However they are worded, all statements below give machine-learned estimates of the named method's results, not calculations or measurements. Some random noise has been added.

Based on estimated HSE06, the pair binding energy (energy of the isolated neutral defects minus that of the neutral pair) for the product of an interstitial Al atom falling into a vacancy left by a missing S atom in bulk 2H-MoS2 is estimated at about 1.6 eV.
For the neutral-pair binding energy (positive when the pair is more stable than its separate neutral parts) of the 1NN complex of F at an interstitial site with one Na atom in place of a host In atom in In0.5Ga0.5As, with In and Ga in alternate (001) planes (the real alloy is mostly random), estimated HSE06 yields 1.1 eV.
We report the estimated HSE06 pairing energy (isolated neutral defects minus neutral pair, positive if bound) for Ge at a site normally held by La and Ag substituting for La side by side in rhombohedral LaAlO3 as about 2.50 eV.
In the estimated HSE06 description of the first-neighbour pair formed by Cl occupying one O site and a single Mg atom replacing Si in orthorhombic Si2N2O, the defect binding energy (pair and separate parts all uncharged, positive means bound) is 5.5 eV.
If you need the association energy (energy released on pairing, with all species neutral) for the defect formed when the O vacancy captures the Ag interstitial in fluorite CeO2, estimated HSE06 gives about 1.28 eV.
